Throughout this document, values are a machine-learned model's estimates of what the named functional would produce, not calculations or measurements. Some random noise has been added.

If ML-predicted HSE06 is used for SiGe (F-43m) containing Se occupying one Ge site and the C-on-Ge substitution as nearest neighbours, the resulting neutral complex binding energy is about 0.31 eV.
Within the ML-predicted HSE06 approximation, the interstitial-to-cluster binding energy for the defect in silicon made by adding an interstitial Na atom to a vacancy decorated with one P on adjacent substitutional sites (remark: all defects neutral) takes the value 2.5 eV.
What does ML-predicted HSE06 give for the neutral binding energy (referenced to the two isolated neutral defects, positive if pairing is favoured) of substitutional Hf immediately neighbouring the F interstitial in silicon? 1.1 eV.
The ML-predicted HSE06 prediction for the neutral-pair binding energy of germanium containing a single Hf atom replacing Ge and the S-on-Ge substitution as nearest neighbours is 2.0 eV.
The ML-predicted HSE06 data give the binding energy (energy released when two neutral defects form a neutral pair) for a defect pair in Si with Fe at an interstitial site next to interstitial W as 1.1 eV.
